TbYPo₂Au₂S₂ in Cc
functional: ML-r2SCAN
rigidity modulus: 22.3 GPa

V₂CaCl₆ in P3̄1m
functional: ML-r2SCAN+U
conduction-band effective mass: 6.0 mₑ

In₂Rh₂Ba₃ in Pbcm, (1 0 0) slab
functional: ML-r2SCAN
vacuum work function: 2.31 eV

TaPu₂MnTe₆ in R3̄, (101̄7) slab
functional: ML-r2SCAN
specific surface energy: 0.37 J/m2

a-Si₀.₇P₀.₂₄B₀.₀₆Ox
functional: ML-r2SCAN
remark: a learned potential made the glass
ε(0): 4.03

α-PbO2-type MgF₂, (1 0 0) slab
functional: ML-r2SCAN
valence band maximum below the vacuum level: 9.32 eV

Sc₇Y₈YbH₁₆O₁₆ in I4̄2d
functional: ML-r2SCAN
remark: without LO-TO splitting
highest Γ-point phonon frequency: 1365 cm^-1

NiYP₂Se₇ in P1̄
functional: ML-HSE06
electronic dielectric constant: 6.53